Task: estimate the ML-r²SCAN+rVV10 result for melt-quenched amorphous tellurium tantalum titanium oxide (Te0.54Ta0.35Ti0.11O2.175) (remark: a learned potential made the glass).
Answer: Young's modulus 64 GPa

Q: What does ML-hybrid DFT (HSE06) give for monoclinic Ca8Cd14Cu22O9 [C2/c]?
A: The estimated band-gap energy is 0.00 eV.

Task: estimate the ML-r²SCAN+rVV10 result for amorphous Si56Zr24Co20 oxynitride with 44% N (remark: a learned potential made the glass).
Answer: material density 3.91 g/cm3

Task: estimate the ML-DFT (r2SCAN) result for an orthorhombic Nb2TiCa2Rb2O10(111) slab [Fmm2].
Answer: ionization potential (IP) 4.61 eV

Task: estimate the ML-r²SCAN+rVV10 result for monoclinic Ga2Te2S [Cc].
Answer: electron band mass 0.35 m₀

Q: What does an ML model of a dielectric-dependent hybrid + spin-orbit coupling give for the junction between LaScO3 and Ba0.5Ca0.5Zr0.25Hf0.75O3, (001) orientation, at the in-plane lattice constant of SrZr0.75Sn0.25O3 (remark: this method failed a lab check)?
A: The VBO (LaScO3 − Ba0.5Ca0.5Zr0.25Hf0.75O3) is 0.55 eV.

Task: estimate the ML-hybrid DFT (HSE06) result for Co on Mg's site in MgSiN2 [Pna21] (remark: further charges may be stable).
Answer: acceptor ionization energy (0/−1) 3.96 eV

Task: estimate the ML-r²SCAN+rVV10 result for the ML SnS2/As(0001) interface.
Answer: rigid work of separation 0.30 J/m²

Task: estimate the ML-DFT (r2SCAN) result for an orthorhombic HgCuSiPSe2(130) slab [C2221].
Answer: surface energy σ 0.38 J/m²

Task: estimate the ML-r²SCAN with HSE06 band edges result for N on O's site in SrSb2O6 [P-31m] (in the growth that favours it most) (remark: further charges may be stable).
Answer: defect formation energy at mid-gap 3.49 eV

Q: What does ML-DFT (r2SCAN) give for a tetragonal SmSiSe(001) slab [P4/nmm]?
A: The work function φ is 4.98 eV.

Q: What does ML-r²SCAN+rVV10 with HSE06 band edges give for Pnma SnSe(100) on R-3m LaCuO2(11-20), fit 2?
A: The VBO (SnSe − LaCuO2) is 1.39 eV.

Q: What does ML-hybrid DFT (HSE06) give for interstitial F in KRb3Au4F16 [Pmma] (remark: further charges may be stable)?
A: The acceptor ionization energy (0/−1) is 1.92 eV.

Q: What does ML-DFT (r2SCAN) give for trigonal Gd2Ba3GeO9 [P-3m1]?
A: The formation energy per atom is -2.83 eV per atom.

Q: What does ML-DFT (r2SCAN) give for an orthorhombic Ni5Sc6Ge(100) slab [Cmmm]?
A: The surface energy σ is 1.48 J/m².

Task: estimate the ML-DFT (r2SCAN) result for monoclinic CeN2 [C2/c].
Answer: bulk modulus K 130 GPa

Task: estimate the ML-r²SCAN+rVV10 result for amorphous Ge15Te37Se48 (remark: a learned potential made the glass).
Answer: Young's modulus 16.0 GPa

Task: estimate the ML-r²SCAN+rVV10 result for Pd(111) on a MnP-structured PdSi(011) substrate (remark: this method failed a lab check).
Answer: interfacial cleavage energy 3.83 J/m²

Q: What does ML-DFT (r2SCAN) give for Sc in Ni at 650 K?
A: The free energy of solute segregation to grain boundaries is -0.93 eV.

Q: What does ML-hybrid DFT (HSE06) give for tetragonal Al2Ru2Si3P4S4 [P-4]?
A: The estimated band-gap energy is 1.92 eV.

Task: estimate the ML-r²SCAN with HSE06 band edges result for the Sb_{Se} defect in tetragonal thorium oxyselenide (ThOSe) [P4/nmm] (remark: further charges may be stable).
Answer: acceptor ionization energy (0/−1) 0.72 eV

Q: What does ML-r²SCAN with HSE06's shift give for melt-quenched amorphous silicon titanium lanthanum tantalum oxide (Si0.39Ti0.22La0.2Ta0.19O1.995) (remark: a learned potential made the glass; this method failed a lab check)?
A: The estimated Tauc optical gap is 4.54 eV.

Q: What does ML-r²SCAN with HSE06's shift give for melt-quenched amorphous Se-Si-Ge (24 at.% Si and 12 at.% Ge, balance Se) (remark: a learned potential made the glass; this method failed a lab check)?
A: The estimated Tauc optical gap is 2.01 eV.

Q: What does ML-hybrid DFT (HSE06) give for trigonal Ta2Li2O3F6 [P3121]?
A: The estimated band-gap energy is 5.75 eV.